Estimates, from a fitted model

# ML-estimated Young modulus [GPa]; ML-estimated rigidity modulus [GPa]; ML-estimated thermal conductivity [W/(m K)]; ML-estimated bulk modulus [GPa]; ML-estimated formation enthalpy [eV/atom]
Ti-In compound Ti₀.₉₆In₀.₀₄ is 120 46.0 14 105 -0.05
Ta-Co-Al-Ga compound Ta₀.₃₃Co₀.₄₅Al₀.₀₆₆Ga₀.₁₅₄ is 262 98 13 228 -0.36
gadolinium silver sulfide (Gd₉AgS₁₄) is 92 36.4 1.2 80 -2.18
Ta₀.₉₈Ti₀.₉₄₀₈Zr₀.₀₃₉₂V₀.₀₄C₂ is 513 216 27 288 -0.89
C2 Ta3 is 413 168 48 299 -0.72
Ta₀.₁₆₂Cl₀.₃₇₈Fe₀.₃Al₀.₁₆ is 80 30.9 2.6 54 -0.87